ML-r²SCAN+rVV10 gives amorphous BiAlNbOxNy (Bi:Al:Nb = 58:34:8, O:N = 68:32) (remark: a learned potential made the glass) a Young's modulus of elasticity of 75 GPa.

ML-r²SCAN+rVV10 predicts that amorphous Si50Al37Y13 oxynitride with 30% N (remark: a learned potential made the glass) has a Young's modulus of elasticity of 139 GPa.

ML-r2SCAN predicts that Al19Fe59Zr22 glass (remark: a learned potential made the glass; the modulus is about 15% above a fully relaxed glass's) has a Young's modulus of elasticity of 115 GPa.

ML-r²SCAN+rVV10 predicts that amorphous Ge24S7Te69 (remark: a learned potential made the glass) has a Young's modulus of elasticity of 19.8 GPa.

ML-r2SCAN gives La13P26Y61 glass (remark: a learned potential made the glass; the modulus is about 15% above a fully relaxed glass's) a Young's modulus of elasticity of 57 GPa.

ML-r²SCAN+rVV10 gives amorphous W23Sn16Se61 (remark: a learned potential made the glass) a Young's modulus of elasticity of 32.6 GPa.

ML-r²SCAN+rVV10 gives amorphous Si0.73Zr0.19Ti0.08O2 (remark: a learned potential made the glass) a Young's modulus of elasticity of 67 GPa.

ML-r²SCAN+rVV10 predicts that amorphous B53C23N24 (2.855 g/cc) (remark: a learned potential made the glass) has a Young's modulus of elasticity of 464 GPa.

ML-r²SCAN+rVV10 gives amorphous Al0.48La0.29Nb0.23O1.73 (remark: a learned potential made the glass) a Young's modulus of elasticity of 99 GPa.

ML-r²SCAN+rVV10 predicts that amorphous Zr83Ge17 oxide (remark: a learned potential made the glass) has a Young's modulus of elasticity of 129 GPa.

ML-r²SCAN+rVV10 predicts that amorphous As19Sb26Se55 (remark: a learned potential made the glass) has a Young's modulus of elasticity of 18.3 GPa.

ML-r²SCAN+rVV10 gives amorphous Zr0.54La0.28Al0.18O1.77 (remark: a learned potential made the glass) a Young's modulus of elasticity of 116 GPa.

ML-r2SCAN gives Co77Mo12P11 glass (remark: a learned potential made the glass; the modulus is about 15% above a fully relaxed glass's) a Young's modulus of elasticity of 166 GPa.

ML-r²SCAN+rVV10 gives amorphous Hf41Zr35Si14Y10 oxide (remark: a learned potential made the glass) a Young's modulus of elasticity of 129 GPa.

ML-r²SCAN+rVV10 gives amorphous HfSiZrOxNy (Hf:Si:Zr = 62:23:15, O:N = 74:26) (remark: a learned potential made the glass) a Young's modulus of elasticity of 143 GPa.

ML-r²SCAN+rVV10 predicts that amorphous Si0.84Sn0.16O2 (remark: a learned potential made the glass) has a Young's modulus of elasticity of 67 GPa.

ML-r2SCAN predicts that amorphous Fe61P24Zr12Ga3 (remark: a learned potential made the glass; the modulus is about 15% above a fully relaxed glass's) has a Young's modulus of elasticity of 140 GPa.

ML-r²SCAN+rVV10 gives amorphous Y0.45La0.31Al0.18Si0.06O1.53 (remark: a learned potential made the glass) a Young's modulus of elasticity of 98 GPa.

ML-r²SCAN+rVV10 predicts that amorphous Zn0.5Si0.3Sn0.2O1.5 (remark: a learned potential made the glass) has a Young's modulus of elasticity of 92 GPa.

ML-r²SCAN+rVV10 predicts that amorphous SiHfOxNy (Si:Hf = 84:16, O:N = 88:12) (remark: a learned potential made the glass) has a Young's modulus of elasticity of 86 GPa.

ML-r²SCAN+rVV10 gives amorphous Si–C–H (17 at.% Si, 68 at.% C and 15 at.% H, 2.574 g/cc) (remark: a learned potential made the glass) a Young's modulus of elasticity of 257 GPa.

ML-r²SCAN+rVV10 gives amorphous Hf0.54Y0.33Si0.13O1.835 (remark: a learned potential made the glass) a Young's modulus of elasticity of 126 GPa.

ML-r²SCAN+rVV10 predicts that amorphous AlScOxNy (Al:Sc = 58:42, O:N = 62:38) (remark: a learned potential made the glass) has a Young's modulus of elasticity of 159 GPa.

ML-r²SCAN+rVV10 gives amorphous B56Li37Si7 oxide (remark: a learned potential made the glass) a Young's modulus of elasticity of 52.8 GPa.